Properties predicted by machine learning for real and hypothetical materials (not calculations)

formula  space group  theory  solar energy absorption of an opaque layer [%]
Ca8AgGePt6  C2/m, no. 12  ML-DFT-r2SCAN  41
Ba-Y-Ga compound BaY2Ga4  Immm, no. 71  ML-DFT-r2SCAN  51
Pd-Cu-Ag compound Pd4CuAg4  I4/mmm, no. 139  ML-DFT-r2SCAN  35
Fe-Ru-La compound Fe2RuLa4  I4/mmm, no. 139  ML-DFT-r2SCAN  42